Ca₃Au deposited on Ge (111) by ML-r2SCAN with HSE06 band edges (remark: this method failed a lab check) => Ec − EF at the interface 0.44 eV
SrSi3Ag8Te11 [P-31m] by ML-r2SCAN+rVV10 => bulk modulus B0 39.8 GPa
V(110) on BN(0001) (layered boron nitride structure) by ML-r2SCAN+rVV10 with HSE06 band edges => Ec − EF at the interface 2.65 eV
RhLa₂Ba (0001) surface [#166] by ML-DFT (r2SCAN) => work function Φ 2.48 eV
Fm-3m MgS(100) on P3221 SiO2(10-10) by ML-r2SCAN+rVV10 with HSE06 band edges => valence band discontinuity ΔEv (positive if higher in MgS) 2.27 eV
Sr2NiMoO6 [I4/m] by ML-PBEsol+U => static dielectric constant 22.6
ordered Mg₃In₀.₁₂₅Al₁.₈₇₅N₄ [#1] by ML-DFT (r2SCAN) => effective hole mass 4.3 m_e
Zr (0001)–ML PtTe₂ interface by ML-r2SCAN+rVV10 => work of adhesion W_adh for rigid separation 2.17 J/m2
Ge₀.₉₆₈₇₅Sn₀.₀₃₁₂₅/In₀.₆₈₇₅Al₀.₃₁₂₅P heterojunction, strained to GaAs₀.₂₅P₀.₇₅ (001) by ML-HSE06+SOC (remark: this method failed a lab check) => valence band discontinuity ΔEv (positive if higher in Ge₀.₉₆₈₇₅Sn₀.₀₃₁₂₅) 1.20 eV
YSc₀.₂₅In₀.₇₅O₃/CaTiO₃ heterojunction, strained to SrTiO₃ (001) by an ML model of a dielectric-dependent hybrid+SOC (remark: this method failed a lab check) => conduction band discontinuity ΔEc (positive if higher in CaTiO₃) -1.84 eV
AlP/In₀.₃₁₂₅Al₀.₆₈₇₅As₀.₇₅Sb₀.₂₅ heterojunction, strained to AlSb (001) by ML-HSE06+SOC (remark: this method failed a lab check) => valence band discontinuity ΔEv (positive if higher in AlP) -0.39 eV
Ir₃YSi₂ [#191], Si/Ir site exchange, charge: 0 by ML-DFT (r2SCAN) => formation energy of a close antisite pair 2.65 eV
tetragonal BiOBr (001)/tetragonal SrO₂ (001) by ML-r2SCAN+rVV10 with HSE06 band edges => valence band discontinuity ΔEv (positive if higher in BiOBr) -1.74 eV
HfSn deposited on diamond (110) by ML-DFT (r2SCAN) => interface energy per unit area 3.10 J/m2
amorphous SiHfZrOx (Si:Hf:Zr = 54:31:15) by ML-r2SCAN+rVV10 (remark: a learned potential made the glass) => dens. 4.71 g/cm3
cubic SrF₂ (110) contacted by cubic SrHg (110), lattice match 2 by ML-r2SCAN+rVV10 with HSE06 band edges (remark: this method failed a lab check) => Ec − EF at the interface 1.22 eV